crystal	space group	theory	r2SCAN gap without the coupling [eV]
Cs3TlS2O8	P-3m1	ML-DFT (r2SCAN)	4.65